ML-GW (G0W0 from r2SCAN) predicts that Cd2 Mg2 Na1 Sb3 (P2/c, #13) has an estimated band gap Eg of 1.00 eV.
ML-r2SCAN predicts that a crystalline NbTiN2/a-Al2O3 gate stack, with 7 interfacial O atoms per nm² (remark: a learned potential made the glass) has an unrelaxed Wad of 3.87 J/m^2.
ML-r2SCAN with HSE06 band edges predicts that a Cu-on-Zn antisite (Cu_{Zn}) in Cu2 Pt1 S8 Sn2 Zn1 (P-1, #2) (at the chemical potential limit most favorable to the defect) (remark: further charges may be stable) has a formation energy with the Fermi level at midgap of 0.08 eV.
ML-r2SCAN+rVV10, averaged at 300 K gives B4 Ga3 In1 O12 (P21/c, #14) a mean hole effective mass mh* of 4.9 m_0.